Estimates, from a fitted model

For each compound: ML-estimated coefficient of thermal conductivity [W/m·K]; ML-estimated bulk modulus [GPa]; ML-estimated Young's modulus [GPa]; ML-estimated Debye θ [K]; ML-estimated melting temperature [kelvin]
zinc beryllium selenide Zn0.8Be0.2Se = 5.0, 71, 84, 294, 1600
AlIn4S8 = 1.25, 54, 62, 260, 1200
zinc arsenide Zn2As = 8.8, 63, 68, 257, 940
potassium niobium telluride KNbTe3 (Pm-3m) = 1.68, 29.7, 32.8, 149, 1100
europium copper selenide Eu0.3Cu0.7Se = 1.73, 60, 56, 204, 1200
MnPO3 = 3.74, 98, 103, 469, 1300
CsPb2F5 = 0.61, 25.3, 34.9, 171, 910
Ta-Al-Sn compound TaAlSn = 13.1, 129, 171, 308, 1700
Na2ZrTeO6 = 3.73, 138, 211, 577, 1800
IBr3 = 0.76, 8.6, 13.9, 111, 340
Nd2Cu3Ag3Te2S3 = 0.66, 64, 65, 213, 1300
Bi3Pt = 8.9, 72, 58, 138, 810
scandium sulfide ScS2 (P21/c) = 3.72, 78, 105, 407, 1500
barium silver selenide BaAg2Se2 = 0.64, 46.9, 47.5, 182, 1400
Cd0.8TeCo0.2 = 1.50, 40.4, 40.2, 165, 1100
sodium oxide Na2O3 (Cmc21) = 3.04, 34.7, 47.9, 397, 700